Compound & Symmetry & Case & Functional & Remark & Result \\
\hline
amorphous SiO2/HfO2 interface modified by an oxide layer of 75 at.% Ta and 25 at.% Y on a cation basis & - & - & ML-r²SCAN & a learned potential made the glass; this method failed a lab check; the HfO2 is largely crystalline & threshold-voltage change (ΔVTH) -0.167 V \\
RhSnS & P21/c & oxygen incorporated on the sulfur sublattice, at the defect's most favorable μ limit & ML-r²SCAN with HSE06 band edges & further charges may be stable & defect formation energy at mid-gap 1.85 eV \\
CuHgCdAlTe4 & I-4 & - & ML-HSE06 & - & ion-clamped dielectric constant 8.5 \\
Sc2Ga3Cu2PtRh6 & F-43m & - & ML-r²SCAN & - & plasma energy 3.48 eV \\
VS2 contact to 1L WS2 & - & - & ML-r²SCAN+rVV10 & - & rigid work of separation 0.32 J/m^2 \\
Ti2Co2Cu2RhAl & P21 & - & ML-r²SCAN & - & estimated VBM–CBM gap 0.00 eV \\
Fr2NiBrCl3 & Aea2 & - & ML-r²SCAN+rVV10 & - & valence-band hole effective mass 4.1 m_0 \\
Au2Zn8Sn & C2/m & (001) surface & ML-RPBE & - & E_ads(H) from RPBE 0.45 eV \\
Sr3Co8Si4 & I4/mmm & - & ML-r²SCAN & - & plasma energy 2.61 eV \\
NaCaSb & Pnma & - & ML-r²SCAN and r²SCAN+rVV10 & - & static relative permittivity 13.7 \\
Sr2(CN2)Cl2 & P-3m1 & - & ML-r²SCAN & - & ion-clamped dielectric constant 2.72 \\
K2SnH6 & Fm-3m & (210) slab & ML-r²SCAN & - & ionization energy 4.58 eV \\
V5As & Cmmm & vanadium vacancy hopping, path: the easiest & ML-r²SCAN on a learned potential's paths & - & diffusion barrier 0.77 eV \\
amorphous Si63Ca37 oxynitride with 19% N & - & - & ML-r²SCAN with HSE06's shift & a learned potential made the glass; this method failed a lab check & estimated E_Tauc 5.62 eV \\
Ir(111) contact to 1L GaS & - & - & ML-r²SCAN+rVV10 with HSE06 band edges & this method failed a lab check & Schottky barrier height for electrons 0.92 eV \\
monoclinic ZrTe3(001)/monoclinic LuTaO4(010) & - & - & ML-r²SCAN+rVV10 with HSE06 band edges & this method failed a lab check & Schottky barrier height for electrons 2.13 eV \\